# Learned estimates of DFT results for materials that may not exist

crystal  symmetry  case  theory  electron affinity (EA) [eV]
SrCdB$_{2}$O$_{5}$ (20$\bar{1}$) surface  C2/c  from the bulk band edges  ML-hybrid DFT (HSE06)  2.29
MgGeAsP  Cc  (110) surface, from the bulk band edges  ML-hybrid DFT (HSE06)  3.55
CsSn$_{2}$Cl$_{5}$ (110) surface  I$\bar{4}$m2  from the bulk band edges  ML-r²SCAN+rVV10  2.86
Y$_{2}$SnS$_{4}$ (20$\bar{1}$) surface  C2/m  from the bulk band edges  ML-hybrid DFT (HSE06)  3.52